Machine-learning estimates for possibly hypothetical materials (not first-principles results).

We ran ML-r2SCAN+rVV10 on Pmc21 AlInN2(010) [wurtzite (10-10)] on F-43m BP(111)A, fit 2 (remark: this method failed a lab check) and found that its ideal work of separation (W$_{sep}$) is 2.9 J/m^2.
We ran ML-r2SCAN+rVV10 on Sr5As4Rh2Se4S10 in C2 and found that its enthalpy of formation is -1.2 eV/atom.
We ran ML-r2SCAN on the (100) surface of InPd$_2$Ca$_2$ in C2/c, #15 and found that its workfunction is 3.1 eV.
We ran ML-r2SCAN+rVV10 on Pb (111) on top of YVO$_4$ (100) (remark: this method failed a lab check) and found that its separation work is 0.4 J/m^2.
We ran ML-r2SCAN with HSE06's shift on amorphous Si84Zr10Mo6 oxide (remark: a learned potential made the glass; this method failed a lab check) and found that its predicted E$_{Tauc}$ is 5.2 eV.
When GaZnLiSi$_3$S$_3$ in Pmc2$_1$, #26 is calculated with ML-HSE06, the predicted band-gap energy is 1.3 eV.
When O in the Ru matrix (T = 700 K) is calculated with ML-r2SCAN, the Gibbs energy of GB segregation is -1.4 eV.
We ran ML-r2SCAN+rVV10 on a bilayer of AcBr$_3$ (remark: this method failed a lab check) and found that its work of adhesion (W$_{ad}$) is 0.26 J/m^2.